# Values estimated by a neural network for materials that may not exist

* Sc2Se3 (scandium sesquiselenide) (Immm), As at the Se position, under the most favorable growth conditions for the defect: ML-r2SCAN with HSE06 band edges (remark: further charges may be stable) formation energy with Fermi level in mid gap 1.09 eV
* LiNiN (P21/c), N vacancy: ML-r2SCAN with HSE06 band edges (remark: further charges may be stable) transition level above valence band (0/-1) 1.31 eV
* rhombohedral KLaO2 (10-14) on orthorhombic RuSb2 (110), fit 2: ML-r2SCAN+rVV10 with HSE06 band edges valence offset (film less substrate) -1.38 eV
* interface of In0.0625Ga0.9375As0.5P0.5 with AlAsP (75% P) on a (001) GaAs substrate: ML-HSE06 + SOC (remark: this method failed a lab check) hole barrier from the first layer into the second 0.65 eV
* Al(111) on Cu2O(111) (cuprite structure): ML-r2SCAN+rVV10 (remark: this method failed a lab check) work of separation 2.06 J/m²
* crystalline HfTi on amorphous Al2O3: ML-r²SCAN (remark: a learned potential made the glass; this method failed a lab check) effective work function 3.60 eV
* amorphous Ga51In49 oxide: ML-r2SCAN+rVV10 (remark: a learned potential made the glass) formation energy -1.90 eV/atom
* two-layer CdSO3(H2O) slab: ML-r2SCAN+rVV10 (remark: this method failed a lab check) work of separation 0.349 J/m²